trigonal RbK2LaNb2O8(0001) surface (space group P-3)
functional: ML-r2SCAN meta-GGA
IP: 6.1 eV

tetragonal silver thiogallate (AgGaS2) (space group I-42d), one gallium and one silver atom with their lattice sites swapped, charge: 0
functional: ML-r2SCAN meta-GGA
total energy change on exchanging the positions of two nearby atoms: 1.5 eV